CaAgSbTe3 (P21/m), La on Ca's site, in the growth that favours it most by ML-r²SCAN+rVV10 with HSE06 band edges (remark: further charges may be stable) -> ΔH_f (E_F = E_VBM + E_g/2) 0.33 eV
Cu2ZnSiTe3S (Cm), Al on Si's site, in the growth that favours it most by ML-r²SCAN with HSE06 band edges (remark: further charges may be stable) -> ΔH_f (E_F = E_VBM + E_g/2) 0.13 eV
tetragonal ScBe2SmS5 (P-4m2, No. 115), vacant S site, in the growth that favours it most by ML-r²SCAN+rVV10 with HSE06 band edges (remark: further charges may be stable) -> ΔH_f (E_F = E_VBM + E_g/2) 0.07 eV
monoclinic Ti4NdPb2LiO12 (Pm, No. 6), substitutional Al impurity at the Ti site by an ML model of the study of a defect (r²SCAN, against HSE06's band edges, with one trapped carrier's self-interaction removed) (remark: further charges may be stable) -> ΔE_f of the defect at midgap under optimal growth conditions for its formation -0.02 eV
triclinic C9H6FeO8 (P-1, No. 2), substitutional N impurity at the O site, in the growth that favours it most by ML-r²SCAN with HSE06 band edges (remark: further charges may be stable) -> ΔH_f (E_F = E_VBM + E_g/2) 1.77 eV
β-strontium monoaluminate (P63, No. 173), substitutional F impurity at the O site, in the growth that favours it most by ML-r²SCAN with HSE06 band edges (remark: further charges may be stable) -> ΔH_f (E_F = E_VBM + E_g/2) -0.21 eV
CoAs3 (Im-3), interstitial B by an ML model of the study of a defect (r²SCAN, against HSE06's band edges) (remark: further charges may be stable) -> ΔE_f of the defect at midgap under optimal growth conditions for its formation 3.64 eV
GeS (P42/m), As on Ge's site, in the growth that favours it most by ML-r²SCAN with HSE06 band edges (remark: further charges may be stable) -> ΔH_f (E_F = E_VBM + E_g/2) 1.04 eV
K2CaUSe4 (P2/m), Se vacancy, in the growth that favours it most by ML-r²SCAN with HSE06 band edges (remark: further charges may be stable) -> ΔH_f (E_F = E_VBM + E_g/2) 1.01 eV
As2Te2Se (R-3m), F on Te's site by an ML model of the study of a defect (r²SCAN+rVV10, against HSE06's band edges) (remark: further charges may be stable) -> ΔE_f of the defect at midgap under optimal growth conditions for its formation 0.95 eV
LiCa2YMg2S6 (C2/m), S vacancy, in the growth that favours it most by ML-r²SCAN+rVV10 with HSE06 band edges (remark: further charges may be stable) -> ΔH_f (E_F = E_VBM + E_g/2) 0.02 eV
monoclinic BeSiAsP (Cc, No. 9), substitutional C impurity at the P site, in the growth that favours it most by ML-r²SCAN with HSE06 band edges (remark: further charges may be stable) -> ΔH_f (E_F = E_VBM + E_g/2) 1.53 eV